Estimates for ideal, clean interfaces

We ran estimated r2SCAN+rVV10 on TiO(001) grown on Ir(111) and found that its separation work is 3.96 J/m².

We ran estimated r2SCAN+rVV10 on NaBr(110) grown on MgAl<sub>2</sub>O<sub>4</sub>(100) and found that its separation work is 0.87 J/m².

When TaN(10-10) [P-62m] grown on Cr<sub>2</sub>O<sub>3</sub>(0001) is calculated with estimated r2SCAN+rVV10 (remark: this method failed a lab check: work of separation), the separation work is 3.39 J/m².

We ran estimated r2SCAN+rVV10 on Zr(10-10) grown on Ag<sub>2</sub>SO<sub>4</sub>(111) (remark: this method failed a lab check: work of separation) and found that its separation work is 3.54 J/m².

We ran estimated r2SCAN+rVV10 on LaRh<sub>2</sub>(110) grown on Ru<sub>2</sub>Si(010) and found that its separation work is 3.73 J/m².

We ran estimated r2SCAN+rVV10 on Im-3m Li(100) on P2/c YTaO4(11-1) (remark: this method failed a lab check: work of separation) and found that its separation work is 1.05 J/m².

When Mo(110) grown on WN(10-10) is calculated with estimated r2SCAN+rVV10, the separation work is 3.49 J/m².

When Ac(110) grown on InGaN<sub>2</sub>(100) [wurtzite (11-20)] is calculated with estimated r2SCAN+rVV10 (remark: this method failed a lab check: work of separation), the separation work is 2.56 J/m².